Properties predicted by machine learning for known or invented materials

K₃NbTeS₃(0 0 1) (Pnma, #62)
functional: ML-DFT-r2SCAN
surface energy: 0.19 J m⁻²

ScV3O9 (C2/c), (010) surface
functional: ML-r2SCAN+U
surface energy: 0.65 J m⁻²